Machine-learning estimates, not calculations

At the ML-estimated r²SCAN+rVV10 level, an orthorhombic Pd₇Se₄ (010)/hexagonal SrAgP (101̄0) stack (remark: this method failed a lab check: work of separation) shows a work of separation of 1.5 J/m².

At the ML-estimated r²SCAN+rVV10 level, a tetragonal TiAlN₂ (110) [rock salt (100)]/cubic TiC (100) stack shows a work of separation of 4.3 J/m².

According to ML-estimated r²SCAN+rVV10, Rh (111) on Ti-ended Ti₃AlC₂ (0001) (remark: this method has passed no lab check, and failed one on pairs that react) has a work of separation of 6 J/m².

At the ML-estimated r²SCAN+rVV10 level, a hexagonal Ru₇B₃ (0001)/orthorhombic K₂Se₃ (110) stack (remark: this method failed a lab check: work of separation) shows a work of separation of 2.7 J/m².